Oxygen-site fluorine (F_O) in Pd6O3BrCl5 in I-4m2, tetragonal (in the growth regime where the defect forms most readily) was studied in ML-r2SCAN with HSE06 band edges (remark: further charges may be stable), where its formation energy ΔEf with the Fermi level at the center of the bandgap equals 0.95 eV.